Output of a DFT surrogate for real and hypothetical materials (not first-principles results)

According to ML-r2SCAN+rVV10, Cu(001) deposited on SrF2(111) (remark: this method failed a lab check) has a work of interfacial separation per unit area of 0.48 J/m².